Output of a DFT surrogate for possibly hypothetical materials:

We ran ML-r2SCAN+rVV10 on CsRbCdSiTe4 in P-42c and found that its average LTC at 300 K excluding isotope scattering, from r2SCAN Boltzmann transport calculations is 0.72 W/(m·K).
We ran ML-HSE06+SOC on the junction between In0.6875Ga0.3125As0.125P0.875 and InAs, strained to GaAs (001) (remark: this method failed a lab check) and found that its valence band step from the second layer to the first layer is -0.63 eV.
When WN (10-12) [P-6m2]/CdO (100) [Fm-3m] is calculated with ML-r2SCAN+rVV10 with HSE06 band edges (remark: this method failed a lab check), the electron injection barrier is -1.07 eV.
We ran ML-r²SCAN on Ti5GeMoPb in P-4m2 and found that its electrical resistivity at 300 K is 141 micro-ohm cm.
We ran ML-r2SCAN+rVV10 with HSE06 band edges on R-3m Sr3V2O8(0001) on P-6m2 GaSe(0001) and found that its valence band step from the substrate to the film is -0.25 eV.
We ran ML-HSE on Cs3Cd4Ag2Cl13 in R3m and found that its estimated VBM–CBM gap is 3.30 eV.
When Nd2O2Se in P-3m1 is calculated with ML-r²SCAN, the static dielectric constant κ is 13.8.
We ran ML-r²SCAN on Ba7CaGe8Te7O45 in P-1 (remark: without LO-TO splitting) and found that its top zone-centre optical mode is 813 cm⁻¹.